Within ML-r²SCAN, BaIn₂Ge₇P₂N₆ (space group P1̄) is found to have an effective mass of a hole (m*h) of 0.7 m_0.

Within ML-r²SCAN, Li₆CaCeO₆ (space group P3̄1c) is found to have an effective mass of a hole (m*h) of 3.1 m_0.

CaCuInAs₂ (space group C2/m) was studied in ML-r²SCAN, where its effective mass of a hole (m*h) equals 0.4 m_0.

Within ML-r2SCAN+rVV10, CsTlThCl6 (space group P-31c) is found to have an effective mass of a hole (m*h) of 9 m_0.

Within ML-r2SCAN+rVV10, Ba14Sr9Si2As20 (space group P-1) is found to have an effective mass of a hole (m*h) of 2.6 m_0.

Tl5In3Se8 (space group P-42m) was studied in ML-r2SCAN+rVV10, where its effective mass of a hole (m*h) equals 0.6 m_0.

Within ML-r2SCAN+rVV10, C15H11NO3Mo (space group P63/mmc) is found to have an effective mass of a hole (m*h) of 10 m_0.

Within ML-r2SCAN+U+rVV10, K₆Ce₃Cl₁₄ (space group P1) is found to have an effective mass of a hole (m*h) of 34 m_0.

Ni₂CoMn₃(PO₄)₆ (space group P1) was studied in ML-r2SCAN+U, where its effective mass of a hole (m*h) equals 5 m_0.

Sr4SiHg4PdO9 (space group P2/m) was studied in ML-r2SCAN+rVV10, where its effective mass of a hole (m*h) equals 1.4 m_0.

Mg(IO3)2 (space group P21) was studied in ML-r2SCAN+rVV10, where its effective mass of a hole (m*h) equals 5 m_0.

Nb₃TeI₇ (space group P3m1) was studied in ML-r2SCAN+rVV10, where its effective mass of a hole (m*h) equals 6 m_0.

Within ML-r²SCAN, Cu8ScIn7Se8S8 (space group P-1) is found to have an effective mass of a hole (m*h) of 1.3 m_0.

Ca₂MnTiO₅ (space group Ima2) was studied in ML-r2SCAN+U, where its effective mass of a hole (m*h) equals 5 m_0.

Within ML-r2SCAN+rVV10, Fr₁₂Co₂As₃I₄Br₉ (space group P1̄) is found to have an effective mass of a hole (m*h) of 13 m_0.

pyrochlore La₂Sn₂O₇ was studied in ML-r²SCAN, where its effective mass of a hole (m*h) equals 2.1 m_0.